Machine-learning estimates, not calculations

compound, space group, system, theory, long-range migration barrier [eV]
ZnSe, F-43m, "Ni_i in charge state +2, zinc-blende", ML-r2SCAN, 0.53